Properties predicted by machine learning for possibly hypothetical materials.

GaNiY4 in C2/c
functional: ML-r²SCAN
average interband dielectric loss factor ε″ over the 800–2500 nm band: 35.6

Ni2Ge in Fm-3m
functional: ML-r²SCAN
average interband dielectric loss factor ε″ over the 800–2500 nm band: 20.0

YMg2Ba2Ge2 in P4/nmm
functional: ML-r²SCAN
average interband dielectric loss factor ε″ over the 800–2500 nm band: 15.9

Rh27Zn3Mg2Ba4 in P4/mmm
functional: ML-r²SCAN
average interband dielectric loss factor ε″ over the 800–2500 nm band: 61.9

La4Sb5Ge2 in P2/m
functional: ML-r²SCAN
average interband dielectric loss factor ε″ over the 800–2500 nm band: 23.1

PbAgAu2 in Fm-3m
functional: ML-r²SCAN+rVV10
average interband dielectric loss factor ε″ over the 800–2500 nm band: 30.4

Rh6Cu3V2ScC3 in Pm-3m
functional: ML-r²SCAN
average interband dielectric loss factor ε″ over the 800–2500 nm band: 38.6

Sc8C3OU4 in R-3m
functional: ML-r²SCAN
average interband dielectric loss factor ε″ over the 800–2500 nm band: 30.9

GaCa2Sr in Pnma
functional: ML-r²SCAN
average interband dielectric loss factor ε″ over the 800–2500 nm band: 30.5

Al12Ga3Zn in P4/mmm
functional: ML-r²SCAN
average interband dielectric loss factor ε″ over the 800–2500 nm band: 66.3

Al4MnAu in C2/m
functional: ML-r²SCAN
average interband dielectric loss factor ε″ over the 800–2500 nm band: 39.1

IrMg4Ge in P4/mmm
functional: ML-r²SCAN
average interband dielectric loss factor ε″ over the 800–2500 nm band: 15.8

BaRuNiP2 in I-4m2
functional: ML-r²SCAN
average interband dielectric loss factor ε″ over the 800–2500 nm band: 19.2

PW5CS in Pbam
functional: ML-r²SCAN
average interband dielectric loss factor ε″ over the 800–2500 nm band: 35.9

Mg3V14B19Ru15 in P-62m
functional: ML-r²SCAN
average interband dielectric loss factor ε″ over the 800–2500 nm band: 41.2

AuPd4In in P6/mmm
functional: ML-r²SCAN
average interband dielectric loss factor ε″ over the 800–2500 nm band: 35.6

Mo2Sn5Ca4 in P2/m
functional: ML-r²SCAN
average interband dielectric loss factor ε″ over the 800–2500 nm band: 33.6

Sc2TiAu in P4/mmm
functional: ML-r²SCAN
average interband dielectric loss factor ε″ over the 800–2500 nm band: 36.5

Rh3PdLa2 in Fmmm
functional: ML-r²SCAN
average interband dielectric loss factor ε″ over the 800–2500 nm band: 35.9

Pd5CuIn4 in P4/mmm
functional: ML-r²SCAN
average interband dielectric loss factor ε″ over the 800–2500 nm band: 17.5

HfZrSbP in P-3m1
functional: ML-r²SCAN
average interband dielectric loss factor ε″ over the 800–2500 nm band: 33.9

Pt3Co6Al4La4 in C2/m
functional: ML-r²SCAN
average interband dielectric loss factor ε″ over the 800–2500 nm band: 40.7

GaCo3Ge2 in P6/mmm
functional: ML-r²SCAN
average interband dielectric loss factor ε″ over the 800–2500 nm band: 34.0

Zr2AlZn4Ag2 in I-4
functional: ML-r²SCAN
average interband dielectric loss factor ε″ over the 800–2500 nm band: 37.5

BaSc4In3SiAu6 in P4mm
functional: ML-r²SCAN
average interband dielectric loss factor ε″ over the 800–2500 nm band: 34.2

Ga3Ru5Dy in I4/mmm
functional: ML-r²SCAN
average interband dielectric loss factor ε″ over the 800–2500 nm band: 43.2

Y3GeZn3 in C2/m
functional: ML-r²SCAN
average interband dielectric loss factor ε″ over the 800–2500 nm band: 33.5

Pd4LaSrGe4 in P4/mmm
functional: ML-r²SCAN
average interband dielectric loss factor ε″ over the 800–2500 nm band: 27.1

Au3Pd15NiCo3Y12 in P4/mmm
functional: ML-r²SCAN
average interband dielectric loss factor ε″ over the 800–2500 nm band: 36.5

TaRhZn in P63/mmc
functional: ML-r²SCAN
average interband dielectric loss factor ε″ over the 800–2500 nm band: 30.1

Pd14Ag18Mg3Ba in R3m
functional: ML-r²SCAN
average interband dielectric loss factor ε″ over the 800–2500 nm band: 34.0

Ca5Pd2Au in I4/mcm
functional: ML-r²SCAN
average interband dielectric loss factor ε″ over the 800–2500 nm band: 34.5